Surrogate-model predictions

| Compound | Method | Remark | Work of separation W_sep [J/m²] |
|---|---|---|---|
| P63/mmc Ti2GaN(0001) on R-3c Ti2O3(01-12) | surrogate r²SCAN+rVV10 | - | 2.66 |
| monoclinic AlNbO₄(110) on cubic Cs₂TeCl₆(110) | surrogate r²SCAN+rVV10 | - | 0.33 |
| Ca(111)/molybdenum disilicide-structured WSi₂(001) stack | surrogate r²SCAN+rVV10 | this method has passed no lab check, and failed one on pairs that react | 2.82 |
| cubic LiBr(100) on cubic InAs(100) | surrogate r²SCAN+rVV10 | - | 0.27 |
| tetragonal Zr₂Ni(101) on tetragonal SrWO₄(112) | surrogate r²SCAN+rVV10 | this method failed a lab check: work of separation | 1.36 |
| antifluorite Rh₂P(110) on monoclinic HfSe₃(001) | surrogate r²SCAN+rVV10 | this method failed a lab check: work of separation | 1.54 |
| cubic ZrRu(110) on orthorhombic LaAsTe(001) | surrogate r²SCAN+rVV10 | this method failed a lab check: work of separation | 1.77 |
| marcasite-type NiSb₂(110) on rhombohedral MoB₂(01-12) | surrogate r²SCAN+rVV10 | - | 2.76 |
| cubic PmPo(100) on orthorhombic Nb₅B₆(010) | surrogate r²SCAN+rVV10 | - | 2.65 |
| hexagonal NbN(10-10) on monoclinic Pt₃Si(11-1) | surrogate r²SCAN+rVV10 | - | 2.02 |
| I4/mcm Mo2B(211) on I4/m Nb5Te4(110) | surrogate r²SCAN+rVV10 | - | 2.14 |
| tetragonal Sr₃Ti₂O₇(001) on orthorhombic InVO₄(011) | surrogate r²SCAN+rVV10 | - | 0.85 |
| tetragonal Ni₃P(110) on cubic FeNi₃(111) | surrogate r²SCAN+rVV10 | - | 3.61 |
| TiAl(101)/fluorite-structured CeO₂(111) stack | surrogate r²SCAN+rVV10 | this method failed a lab check: a work of adhesion's change between two substrates | 2.75 |
| trigonal ZrTe₂(0001) on rhombohedral RbHoS₂(0001) | surrogate r²SCAN+rVV10 | this method failed a lab check: work of separation | 0.29 |
| monoclinic Ni₃Sn₄(001) on tetragonal SnF₄(001) | surrogate r²SCAN+rVV10 | this method failed a lab check: work of separation | 0.48 |
| NiAl(110) on GeO2(0001) (quartz structure) | surrogate r²SCAN+rVV10 | this method failed a lab check: a work of adhesion's change between two substrates | 0.46 |
| rhombohedral NaYS₂(0001) on cubic KZnF₃(100) | surrogate r²SCAN+rVV10 | - | 0.85 |
| orthorhombic IrGe(011) on cubic TiW(100) [bcc (100)] | surrogate r²SCAN+rVV10 | - | 4.1 |
| cubic ScPdSb(110) on tetragonal Ca₄Sb₂O(001) | surrogate r²SCAN+rVV10 | - | 0.94 |
| C15 ScNi₂(111) on tetragonal Ba₂Nb₅O₉(001) | surrogate r²SCAN+rVV10 | - | 2.85 |
| Fm-3m ThSe(100) on R-3m HgIn(01-12) | surrogate r²SCAN+rVV10 | - | 1.46 |
| α-Ti₃AlC₂(0001) on pyrite-type RuTe₂(111) | surrogate r²SCAN+rVV10 | this method failed a lab check: work of separation | 3.24 |
| orthorhombic FeAl₆(100) on bcc Cs(110) | surrogate r²SCAN+rVV10 | - | 0.83 |